Task: estimate the ML-r2SCAN result for TaV$_{4}$Fe$_{8}$W$_{3}$ in Fm$\bar{3}$m.
Answer: universal anisotropy index 0.155

Q: What does ML-r2SCAN give for Sr$_{4}$Zn$_{2}$AlSi$_{5}$ in P$\bar{6}$m2?
A: The universal anisotropy index is 0.154.

Task: estimate the ML-r2SCAN result for ScZn$_{4}$Al in C2/m.
Answer: universal anisotropy index 2.45

Q: What does ML-r2SCAN give for Ta4Cr in I4/m?
A: The universal anisotropy index is 0.126.

Q: What does ML-r2SCAN give for Fe$_{2}$B$_{9}$Ga in I4$_{1}$/a?
A: The universal anisotropy index is 0.42.

Task: estimate the ML-r2SCAN result for Li$_{3}$CaSi$_{6}$N$_{9}$ in Imm2.
Answer: universal anisotropy index 0.277

Task: estimate the ML-r2SCAN result for CaAsPO6 in P-6c2.
Answer: universal anisotropy index 1.15

Q: What does ML-r2SCAN give for SrZn(BO$_{3}$)F in P$\bar{6}$?
A: The universal anisotropy index is 1.26.